These calculated values have been blurred a little, so none is exact

| Crystal | Space group | System | Theory | Remark | Result |
|---|---|---|---|---|---|
| monoclinic HfO$_2$ | - | Nb$_{Hf}$–S$_{O}$ complex | approximate HSE06 hybrid DFT | a level of Nb_Hf–S_O may be missing | binding energy (positive if they attract) (Nb_Hf(+1) + S_O(+2) → Nb_Hf–S_O(+3)) -0.19 eV |
| alpha-Al$_2$O$_3$ | - | Ge$_{Al}$–O$_{i}$ complex | approximate HSE06 hybrid DFT | - | binding energy (positive if they attract) (Ge_Al(+1) + O_i(-2) → Ge_Al–O_i(-1)) 1.15 eV |
| HfZrO$_4$ | Pc | V$_{O}$–H$_{i}$ complex, compositionally ordered alloy | approximate HSE06 hybrid DFT | - | binding energy (positive if they attract) (v_O(-1) + H_i(-1) → v_O–H_i(-2)) 0.35 eV |
| BAs | F$\bar{4}$3m | zinc diffusing interstitially, zinc-blende, 2+ charge state | approximate r2SCAN meta-GGA | - | migration barrier (in all three dimensions) 1.81 eV |